Estimates, from a fitted model

Columns: ML-estimated band gap [eV]; ML-estimated average volume per atom [Å³]; ML-estimated static dielectric constant
CsTi$_{0.8}$W$_{1.2}$O$_6$ | 3.23 15.67 24.3
Ag3TbNa4Sb2Te8 | 0.86 29.3 25.1
Mg$_3$Ga$_3$N$_5$ | 3.25 11.71 11.4
Al$_5$ClO$_7$ | 7.43 11.18 8.0
Cs$_2$TlAgF$_6$ | 3.20 19.24 8.4
RbYbSb$_2$O$_7$ | 3.40 14.60 12.4
Cd$_{0.9}$Zn$_{0.1}$Te$_{0.9}$Se$_{0.1}$ | 1.50 32.3 10.3
CuGa$_{0.24}$In$_{0.76}$Te$_2$ (I$\bar{4}$2d) | 1.05 28.9 12.2
Hg$_3$(OI)$_2$ (Imma) | 2.17 25.0 12.2
Y3NaO6 | 4.63 13.62 15.2
Cu$_{0.91}$Al$_{1.09}$Se$_{1.9}$ (I$\bar{4}$2d) | 2.68 21.6 8.3
Cs2TeF6 (Fm-3m) | 5.05 21.1 6.6
Ba$_2$TaAlO$_6$ | 4.58 12.80 19.4
LiCB$_6$ | 2.45 7.45 10.5
Cs$_2$Er$_2$MnCd$_2$Se$_7$ | 2.21 30.3 10.5
AgHo1.7Dy0.3I7 | 3.10 39.3 7.6
InAs$_{0.92}$Sb$_{0.08}$ | 0.33 28.4 15.6
Ba$_{0.97}$Ni$_{0.03}$BiClO$_2$ | 3.38 21.6 13.6
Rb$_4$InB$_3$W$_2$O$_{12}$ | 2.80 14.65 8.2
EuTe$_{0.9}$S$_{0.1}$ | 1.94 34.8 12.4
BiScW$_2$O$_9$ | 3.19 13.27 35.7
As$_2$Pd$_3$S$_8$ | 1.85 22.2 9.1
Li0.8Zn0.2Sn1.35Ga0.65N3 | 2.11 12.70 10.9
Tl2VAgSe4 | 1.13 26.8 21.2